Learned estimates of DFT results

| compound | theory | remark | E<sub>c</sub> − E<sub>F</sub> at the interface [eV] |
|---|---|---|---|
| Pmmn Cu3Ge(100) on Fm-3m CaF2(111) | ML-r²SCAN+rVV10 with HSE06 band edges | this method failed a lab check | 3.9 |